## Ac3O4Br in Cmcm
ML-r2SCAN meta-GGA results
effective hole mass: 2.65 m₀

## AgCaCrSe3 in P2_1/m
ML-r2SCAN meta-GGA results
effective hole mass: 0.73 m₀